# Learned estimates of DFT results for materials that may not exist

When the (100) UNi7Rh2 surface [C2/m] is calculated with an ML model of the study of adsorption in HSE06+D4 (starting from r2SCAN's structures), the energy change on fluorine adsorption using the HSE06 hybrid functional with Grimme's D4 dispersion is -1.24 eV.

When the β-Ga1.5In0.5O3–β-Al0.25In0.25Ga1.5O3 heterointerface (substrate: β-In0.25Ga1.75O3(−201)) is calculated with an ML model of a dielectric-dependent hybrid + spin-orbit coupling (remark: this method failed a lab check), the electron barrier from the first layer into the second layer is 0.21 eV.

When the (0001) Tl12Ru12O41 surface [P3m1] is calculated with ML-r²SCAN, the γ_surf is 0.75 J/m².

When Ba2P6O17 [Immm] is calculated with ML-r²SCAN, the shear modulus of elasticity is 27.1 GPa.

When Rb2Ba4Po2SeF22 [P-3m1] is calculated with ML-r²SCAN, the ε(0) is 11.2.

We ran ML-r²SCAN on Li2Ca2Ge5O13 [P4/mmm] (remark: without LO-TO splitting) and found that its highest phonon wavenumber at q = 0 (without LO–TO splitting) is 914 cm^-1.

When AISe [I-42d] is calculated with ML-HSE06 with spin-orbit coupling where it matters, averaged at 300 K, over all directions, the HSE06 mean hole effective mass mh* is 0.60 m₀.

We ran ML-r2SCAN on a learned potential's paths on vacancy-mediated iron self-diffusion in Fe4NiAl5 [Pmmm] (path: the easiest) and found that its diffusion barrier is 1.30 eV.